Estimates from a network trained on simulations for materials that may not exist.

La4ZnGeO (space group Cmcm) | ML-r²SCAN | modulus of elasticity in shear: 26.7 GPa
Al2Zn3Co4Ag (space group I4/mmm) | ML-r²SCAN | modulus of elasticity in shear: 67 GPa
YAlBr6 (space group Pmm2) | ML-r²SCAN | modulus of elasticity in shear: 3.89 GPa
Sc23HfSe24O24 (space group P1) | ML-r²SCAN | modulus of elasticity in shear: 34.6 GPa
C12H20N2O (space group P21) | ML-r²SCAN+rVV10 | modulus of elasticity in shear: 5.5 GPa
Os2Si2TeSe (space group P21) | ML-r²SCAN | modulus of elasticity in shear: 114 GPa
Ta6NiPd (space group Pm-3) | ML-r²SCAN | modulus of elasticity in shear: 98 GPa
BiNb6Te8 (space group P-3) | ML-r²SCAN+rVV10 | modulus of elasticity in shear: 49 GPa
Ac2AlP3 (space group Pnma) | ML-r²SCAN | modulus of elasticity in shear: 40.1 GPa
RbPaOBr4 (space group C2/m) | ML-r²SCAN | modulus of elasticity in shear: 7.3 GPa
Sr3CaAg4P4 (space group Cm) | ML-r²SCAN | modulus of elasticity in shear: 35.3 GPa
TiZn2 (space group Fd-3m) | ML-r²SCAN | modulus of elasticity in shear: 80 GPa
Si15IrS32 (space group R3m) | ML-r²SCAN | modulus of elasticity in shear: 28.1 GPa
La8Nb2InNiAu2 (space group C2/m) | ML-r²SCAN | modulus of elasticity in shear: 16.2 GPa
Y2CrVO8 (space group F222) | ML-r²SCAN+U | modulus of elasticity in shear: 49 GPa
Mo3MnN (space group Cmcm) | ML-r²SCAN | modulus of elasticity in shear: 112 GPa
CaAg2In2 (space group C2/m) | ML-r²SCAN | modulus of elasticity in shear: 17.6 GPa
BaPd2In5 (space group Immm) | ML-r²SCAN | modulus of elasticity in shear: 29.8 GPa
InNbB2O6 (space group Pmn2_1) | ML-r²SCAN | modulus of elasticity in shear: 21.5 GPa
Co3Pt (space group Pmm2) | ML-r²SCAN | modulus of elasticity in shear: 95 GPa
Sm2ReCoC (space group Pnma) | ML-r²SCAN | modulus of elasticity in shear: 46.9 GPa
NaTcTe4 (space group R-3) | ML-r²SCAN | modulus of elasticity in shear: 7.3 GPa
Y2SnS5 (space group C2/m) | ML-r²SCAN | modulus of elasticity in shear: 24.3 GPa
Sc5InTe4 (space group I4/m) | ML-r²SCAN+rVV10 | modulus of elasticity in shear: 37.2 GPa